Machine-learning estimates, not calculations

P6/mmm ScB$_{2}$(0001)/P6$_{3}$mc ZnO(10$\bar{1}$0) stack / ML-estimated r2SCAN+rVV10 (remark: this method failed a lab check: work of separation) / work of separation: 3.55 J/m2